Learned estimates of DFT results for materials that may not exist (not first-principles results)

ML-r2SCAN+rVV10 with HSE06 band edges run on gold(001) deposited on Hf-ended orthorhombic perovskite-structured strontium hafnate (101) finished: electron injection barrier = 3.12 eV
ML-r2SCAN+U run on HfV2O7 (P1) (remark: without LO-TO splitting) finished: highest Γ-point phonon frequency = 1044 1/cm
ML-r2SCAN+rVV10 with HSE06 band edges run on R-3m KNdS2(0001) on Fm-3m AgBr(111) (remark: 4f levels left out) finished: band offset VBM(KNdS2) − VBM(AgBr) = 0.22 eV
ML-r2SCAN+rVV10 with HSE06 band edges run on Ag3 S2 Tl1 (P-3m1, No. 164), Mg substituting for Tl (remark: further charges may be stable) finished: trap level Et − Ev (0/−1) = 1.39 eV
ML-r2SCAN run on SrBa(CrO4)2 (P-1), (011) surface finished: surface energy = 0.37 J/m^2
ML-r2SCAN run on melt-quenched amorphous tantalum zinc indium oxide (Zn/(Ta+Zn+In) = 0.32, In/(Ta+Zn+In) = 0.31) (remark: a learned potential made the glass) finished: static dielectric constant = 17.4
ML-r2SCAN run on crystalline W3Cr on amorphous HfO2 with 4.5 O/nm² between them (remark: a learned potential made the glass) finished: unrelaxed W_sep = 3.01 J/m^2
ML-r2SCAN run on Mg5Au4Zn4 (I4/m) finished: plasma frequency ωp = 6.03 eV
ML-r2SCAN run on Be8BCa3 (Pm-3m) finished: ħω_p (r²SCAN) = 4.39 eV
ML-r2SCAN+U run on K14Al4O13 (P21/c) finished: hole effective mass = 25.0 mₑ
ML-HSE06 + spin-orbit coupling run on GaAsSb (50% Sb)/In0.6875Ga0.3125As0.625Sb0.375 heterostructure on GaAs(001) (remark: this method failed a lab check) finished: band offset CBM(In0.6875Ga0.3125As0.625Sb0.375) − CBM(GaAs0.5Sb0.5) = -0.50 eV
ML-r2SCAN run on Al5 Sb3 Se3 (Pmm2, No. 25), neutral vacant Se site, Se-rich finished: formation energy E_f = 3.03 eV
ML-r2SCAN+rVV10 run on melt-quenched amorphous Ge–As–Se–S (48 at.% Ge, 24 at.% As, 15 at.% Se and 13 at.% S) (remark: a learned potential made the glass) finished: per-atom formation energy = -0.01 eV/atom
ML-r2SCAN, averaged at 300 K, over all directions run on Si5O4Se6 (I-4) finished: mean hole effective mass mh* = 4.0 mₑ
ML-r2SCAN+rVV10 run on melt-quenched amorphous Si–Te–Se (6 at.% Si, 32 at.% Te and 62 at.% Se) (remark: a learned potential made the glass) finished: per-atom formation energy = 0.01 eV/atom
ML-r2SCAN+rVV10 run on ytterbium(100)/sodium nitrate (0001) (remark: this method failed a lab check) finished: interface separation energy = 5.53 J/m^2
ML-r2SCAN run on melt-quenched amorphous hafnium zirconium silicon oxide (Hf0.6Zr0.24Si0.16O2) (remark: a learned potential made the glass) finished: static dielectric constant = 17.1
ML-r2SCAN+rVV10 run on Ac1 Ba1 Sb1 Te3 Y2 (P4/mmm, No. 123), neutral vacant Te site, Te-rich finished: formation energy E_f = 4.34 eV
ML-r2SCAN+rVV10 run on amorphous In52Ge48 oxide (remark: a learned potential made the glass) finished: gravimetric density = 5.72 g/cm3
ML-r2SCAN run on As1 Bi1 Ir2 Zr2 (Pm, No. 6) finished: conduction-band effective mass = 0.120 mₑ
ML-HSE06 run on Ag2CdGeS4 (Pc) finished: estimated energy gap = 2.04 eV
ML-r2SCAN run on Ba1 N4 Ti4 (Cmmm, No. 65) finished: plasma frequency ωp = 3.04 eV
ML-r2SCAN on a learned potential's paths run on B1 La3 O6 (Ia-3, No. 206), interstitial O (O_i) diffusion, ion charge: -2, path: the easiest finished: activation barrier for hopping = 0.93 eV
ML-r2SCAN run on film of RhPb2 on gallium antimonide (110) finished: interface energy E_int = 0.40 J/m^2